Read every value below as a machine-learned estimate of what the stated method would give, not as a calculation or measurement. Some random noise has been added.

With estimated DFT-HSE06, the pairing energy (neutral defects, > 0 is attractive) for the Ga–Nb complex (Ga_{Ce}–Nb_{i}) in fluorite CeO2 is about 2.3 eV.
The relaxed film-substrate work of separation obtained with estimated r2SCAN+rVV10 for Ag (111)/RuO₂ (110) (rutile structure) with sulfur at a coverage of 0.93 ML between film and substrate (remark: this method has passed no lab check, and failed one on pairs that react) is 0.77 J/m².
The predicted binding energy E$_{b}$ for neutral pair from neutral constituents (energy cost of separating the pair) for a vacancy of As next to Ru on Ga's site in zinc-blende GaAs (F-43m), using estimated DFT-HSE06, is about 1.26 eV.
Density functional theory with estimated DFT-HSE06 puts the binding energy of the complex (neutral defects, isolated defects minus complex) for the (Niᵢ + B_Hf) complex in ferroelectric orthorhombic hafnium dioxide at about 6.7 eV.
Next is the Al₃Sc (111)/B-terminated VB₂ (0001) (aluminium diboride structure) interface with 4.3 hydrogen atoms per square nanometre (remark: not checked against measurements), where estimated DFT-r2SCAN puts the relaxed adhesion energy (work per area to split the interface, minimized over which surface keeps the impurity) at about 2.4 J/m².
For a system consisting of arsenic on the Ge sublattice at the interface between ErSi (CrB type) and Ge (100) (remark: an idealized interface), the estimated DFT-r2SCAN minimum segregation energy (interface minus semiconductor interior, at the most favourable site) is -1.3 eV.
If estimated DFT-HSE06 is used for the Mo_i–Al_Ga pair in monoclinic gallium sesquioxide, the resulting binding energy Eb (isolated defects minus complex) for neutral pair from neutral constituents is 0.47 eV.
Estimated DFT-HSE06 puts the E_bind (> 0 is attractive) for neutral pair from neutral constituents for the In–Cr complex (In_Ge–Cr_Si) in zinc-blende Si₀.₅Ge₀.₅ (F4̄3m, ordered alloy structure) at 0.0 eV.
Next is the Cr_i defect located at the Si (111)/Pt boundary (remark: an idealized interface), where estimated DFT-r2SCAN puts the best-site segregation energy (interface minus semiconductor interior) at about -2.4 eV.
For Na$_\text{Ga}$-N$_\text{As}$ in GaAs, the estimated DFT-HSE06 pair binding energy (neutral pair from neutral constituents, > 0 is attractive) is about 1.5 eV.
The pair binding energy for neutral pair from neutral constituents (isolated defects minus complex) for a complex of In replacing Zr and the C interstitial (In_{Zr}–C_{i}) in monoclinic zirconia (No. 14), according to estimated DFT-HSE06, is 1.73 eV.
Estimated E_bind (isolated defects minus complex) for neutral pair from neutral constituents for a nearest-neighbor Fe_Al–Sb_Al pair in aluminum nitride (estimated DFT-HSE06): about 1.0 eV.
As for aluminum at an interstitial site attached to the In3V cluster in α-Ge (remark: all defects neutral), the binding energy of the added interstitial with estimated DFT-HSE06 comes out at about 2.64 eV.
When the TiN (001)/TiSi₂ (111) (C49 structure) stack with 13.1 atoms/nm² of oxygen between the layers (remark: not checked against measurements) is treated with estimated DFT-r2SCAN, the relaxed interfacial work of separation is 0.2 J/m².
In this work, the binding energy of the complex for neutral pair from neutral constituents (energy cost of separating the pair) for a defect pair of As on the Si site and O at an interstitial site in zinc-blende GeSi (ordered alloy phase) at the estimated DFT-HSE06 level is about 0.43 eV.
Note that the estimated DFT-HSE06 E<sub>b</sub> for neutral defects (> 0 is attractive) for the cobalt-calcium pair (CoSi–CaSi) in zinc-blende SiGe (No. 216, alloy with ordered site occupancy) is 1.2 eV.
